Machine-learning estimates, not calculations

θ-Al2O3, one B atom in place of a host Al atom next to Zn on the Al sublattice
functional: ML-predicted HSE06
defect-pair binding energy for B_Al(0) + Zn_Al(-1) → B_Al–Zn_Al(-1): 0.14 eV

m-HfO2, complex of Li in place of one Hf atom and a K atom at an interstitial site
functional: surrogate HSE06
remark: shallow levels aren't counted
ε(0/-2) above the valence band maximum: 1.54 eV

bixbyite In2O3, first-neighbour pair formed by one Cd atom in place of a host In atom and a single N atom replacing O
functional: ML-predicted HSE06
remark: shallow levels aren't counted
energy of the +2/+1 transition below the conduction band bottom: 0.74 eV

hexagonal GaN, 1NN complex of B substituting for Ga with the W_Ga substitutional defect
functional: ML-predicted HSE06
remark: shallow levels aren't counted
+3/+2 charge-state transition energy above the VBM: 1.3 eV

ZrO2 (P42/nmc), tantalum migration by the vacancy mechanism, tetragonal, on Zr's site, paired with a vacancy of Zr, charge -3
functional: ML-r2SCAN
migration barrier: 3.44 eV

silicon, Ag substituting for Si paired with the B-on-Si substitution at nearest-neighbour distance
functional: estimated HSE06
remark: shallow levels aren't counted
+1/0 charge-state transition energy above the VBM: 0.08 eV

4H-SiC (P63mc), Ni on Si's site next to vanadium (V, which isn't a vacancy) on Si's site
functional: ML-HSE06 hybrid DFT
remark: shallow levels aren't counted
E(0/+1) - E_VBM: 0.55 eV

β-Ga2O3, Fe on Ga's site next to Se on O's site
functional: ML-estimated HSE06
remark: shallow levels aren't counted
0/-1 charge-state transition energy above the VBM: 3.66 eV